ML estimates for materials that may not exist

Task: estimate the ML-r2SCAN meta-GGA result for a-ZrO2 covered by crystalline Mo3WC4, with 2 interfacial O atoms per nm² (remark: a learned potential made the glass; this method failed a lab check).
Answer: WF_eff 4.52 eV

Task: estimate the ML-r2SCAN meta-GGA result for Cu3Zr on amorphous Al2O3 (remark: a learned potential made the glass; this method failed a lab check).
Answer: WF_eff 3.90 eV

Task: estimate the ML-r2SCAN meta-GGA result for a-HfO2 covered by BaGa, with 2 interfacial O atoms per nm² (remark: a learned potential made the glass; this method failed a lab check).
Answer: WF_eff 3.35 eV

Q: What does ML-r2SCAN meta-GGA give for a-SiO2 covered by Zn3Lu (remark: a learned potential made the glass; this method failed a lab check)?
A: The WF_eff is 3.70 eV.

Q: What does ML-r2SCAN meta-GGA give for a-ZrO2 covered by Au3Pt (remark: a learned potential made the glass; this method failed a lab check)?
A: The WF_eff is 4.97 eV.

Task: estimate the ML-r2SCAN meta-GGA result for PtSi on amorphous ZrO2 (remark: a learned potential made the glass; this method failed a lab check).
Answer: WF_eff 4.19 eV

Q: What does ML-r2SCAN meta-GGA give for a-ZrO2 covered by largely disordered SrZr (remark: a learned potential made the glass; this method failed a lab check)?
A: The WF_eff is 3.52 eV.

Q: What does ML-r2SCAN meta-GGA give for a-Al2O3 covered by crystalline Hf3TaN4, with 2 interfacial O atoms per nm² (remark: a learned potential made the glass; this method failed a lab check)?
A: The WF_eff is 4.51 eV.